# Machine-learning estimates for real and hypothetical materials (not first-principles results)

Q: What does ML-r2SCAN, quasi-harmonic to first order give for MnP-type RhGe?
A: The mean linear thermal expansion at 300 K by r2SCAN is 10.4 10⁻⁶/K.

Q: What does ML-r2SCAN give for crystalline ScC on an a-HfO$_{2}$ substrate, with 2 interfacial O atoms per nm² (remark: a learned potential made the glass)?
A: The unrelaxed work of separation is 4.19 J/m².

Q: What does ML-r2SCAN give for ReW on an a-HfO$_{2}$ substrate (remark: a learned potential made the glass; this method failed a lab check)?
A: The effective work function is 4.00 eV.

Task: estimate the ML-r2SCAN result for BaBeH$_{4}$ in Pnma, No. 62.
Answer: electronic permittivity 3.55

Task: estimate the ML-r2SCAN with HSE06's shift result for a-ZnO-GeO$_{2}$-ZrO$_{2}$-SnO$_{2}$ (43 mol% GeO$_{2}$, 10 mol% ZrO$_{2}$ and 4 mol% SnO$_{2}$, balance ZnO) (remark: a learned potential made the glass; this method failed a lab check).
Answer: estimated Tauc gap 3.70 eV

Task: estimate the ML-r2SCAN with HSE06 band edges result for substitutional Ga on the Zn site (Ga$_{Zn}$) in Zn$_{2}$Ge$_{5}$N$_{8}$ in P2$_{1}$/m, No. 11 (remark: further charges may be stable).
Answer: transition level above valence band (+1/0) 3.01 eV

Q: What does ML-r2SCAN give for Sc$_{6}$MgGa$_{5}$ in Cmmm, No. 65?
A: The shear modulus is 41.7 GPa.

Q: What does ML-r2SCAN give for BaNi$_{2}$InSn in P4/nmm, No. 129?
A: The plasma frequency is 3.86 eV.